Learned estimates of DFT results for known or invented materials (not first-principles results):

We ran ML-HSE06 on K2BaCr2O8 (R-3m) and found that its clamped-ion dielectric permittivity ε(∞) is 3.02.
We ran ML-r²SCAN on PmScSiO$_{5}$ (C2/c, #15) and found that its r2SCAN electronic dielectric constant is 3.66.
We ran ML-HSE06 on ScBeAsS (P3m1) and found that its clamped-ion dielectric permittivity ε(∞) is 8.9.
We ran ML-HSE06 on CsFe$_{7}$O$_{5}$F$_{11}$ (P4/nmm, #129) and found that its clamped-ion dielectric permittivity ε(∞) is 3.42.
When Sm4OGe2N6 (Fddd) is calculated with ML-HSE06, the clamped-ion dielectric permittivity ε(∞) is 6.00.
When BaNd2NiO5 (P21/c) is calculated with ML-HSE06, the clamped-ion dielectric permittivity ε(∞) is 4.31.
We ran ML-r²SCAN on ordered Cd$_{0.2}$Zn$_{0.8}$S (P3m1, #156) and found that its r2SCAN electronic dielectric constant is 5.43.
We ran ML-HSE06+D3 on ordered Ba$_{0.5}$Ca$_{0.5}$Te$_{2}$ (P4/nbm, #125) and found that its clamped-ion dielectric permittivity ε(∞) is 8.1.
When Nb$_{7}$V$_{2}$In$_{8}$W$_{7}$O$_{48}$ (Ima2, #46) is calculated with ML-r2SCAN+U and HSE06, the clamped-ion dielectric permittivity ε(∞) is 5.41.
When ZnAsO$_{3}$F (P-1, #2) is calculated with ML-r²SCAN, the clamped-ion dielectric permittivity ε(∞) is 3.08.
We ran ML-r2SCAN and r2SCAN+rVV10 on K$_{4}$CdAs$_{2}$ (R-3m, #166) and found that its clamped-ion dielectric permittivity ε(∞) is 4.72.
When SrSnS$_{3}$ (P-62c, #190) is calculated with ML-r2SCAN and r2SCAN+rVV10, the clamped-ion dielectric permittivity ε(∞) is 6.20.
We ran ML-r²SCAN on NaBaVO$_{4}$ (Pnma, #62) and found that its r2SCAN electronic dielectric constant is 3.25.
When LaNb$_{3}$(AsO$_{4}$)$_{6}$ (R3, #146) is calculated with ML-r²SCAN, the clamped-ion dielectric permittivity ε(∞) is 3.42.
When Sr$_{2}$Ge$_{6}$O$_{13}$ (C2/m, #12) is calculated with ML-HSE06, the clamped-ion dielectric permittivity ε(∞) is 3.41.
When SnOs$_{3}$Cl$_{9}$O$_{4}$ (P4$_{2}$/mnm, #136) is calculated with ML-r²SCAN, the clamped-ion dielectric permittivity ε(∞) is 8.4.
We ran ML-HSE06 on Ba$_{3}$LaCuAs$_{4}$ (Pc, #7) and found that its clamped-ion dielectric permittivity ε(∞) is 10.7.
We ran ML-r2SCAN and r2SCAN+rVV10 on Al(NH$_{3}$)I$_{3}$ (P-1, #2) and found that its clamped-ion dielectric permittivity ε(∞) is 3.31.
When CaAl2SiO6 (C2) is calculated with ML-r²SCAN, the clamped-ion dielectric permittivity ε(∞) is 2.98.
When TiZnRb2S4 (No. 70) is calculated with ML-r²SCAN, the r2SCAN electronic dielectric constant is 3.84.
When MgHgPoS2O2 (C2/m) is calculated with ML-HSE06, the clamped-ion dielectric permittivity ε(∞) is 7.04.
When Sr5B4SO14 (P4/mnc) is calculated with ML-r²SCAN, the r2SCAN electronic dielectric constant is 2.91.
When Zn$_{2}$InOF$_{5}$ (P2$_{1}$, #4) is calculated with ML-HSE06, the clamped-ion dielectric permittivity ε(∞) is 2.62.
When C$_{16}$H$_{12}$N$_{8}$S$_{2}$ (P-1, #2) is calculated with ML-HSE06, the clamped-ion dielectric permittivity ε(∞) is 3.27.
We ran ML-PBEsol on Mg6GeO8 (Fm-3m) and found that its clamped-ion dielectric permittivity ε(∞) is 3.12.
When LaInTe$_{3}$ (Ama2, #40) is calculated with ML-HSE06, the clamped-ion dielectric permittivity ε(∞) is 8.2.
We ran ML-HSE06 on Fr$_{2}$Ra(NO$_{3}$)$_{2}$Cl$_{2}$ (I4$_{1}$/amd, #141) and found that its clamped-ion dielectric permittivity ε(∞) is 2.49.
When Ga$_{2}$MgSn$_{3}$S$_{8}$ (P2$_{1}$/c, #14) is calculated with ML-HSE06, the clamped-ion dielectric permittivity ε(∞) is 7.36.
We ran ML-HSE06 on K$_{2}$Zr$_{3}$N$_{4}$Te (P4/nmm, #129) and found that its clamped-ion dielectric permittivity ε(∞) is 6.06.
When PdBCr4S8 (I-4m2) is calculated with ML-r2SCAN and PBEsol+U, the clamped-ion dielectric permittivity ε(∞) is 15.2.
We ran ML-r²SCAN on Am$_{2}$Hf$_{2}$O$_{5}$S$_{2}$ (I4/mmm, #139) and found that its clamped-ion dielectric permittivity ε(∞) is 5.79.
We ran ML-r²SCAN on Li$_{2}$Si$_{2}$O$_{5}$ (Ccc2, #37) and found that its r2SCAN electronic dielectric constant is 2.41.